Output of a DFT surrogate for possibly hypothetical materials (not first-principles results):

We ran ML-r2SCAN on Cs5Sc6In2SO2 (P3m1) and found that its ε″ (interband, 1 eV) is 12.9.
We ran ML-r²SCAN+rVV10 shifted to the HSE06 gap on BiGaTe3 (P21/m, monoclinic) and found that its predicted absorption onset relative to the band gap is 0.494 eV.
When Cs4Zn2Se3S (Ibam) is calculated with ML-r²SCAN+rVV10, the DOS effective mass m*_DOS (holes) is 5.2 m₀.
When Y6GaP2PdS5 (C2, monoclinic) is calculated with ML-r2SCAN, the R at λ = 450 nm is 26.6 %.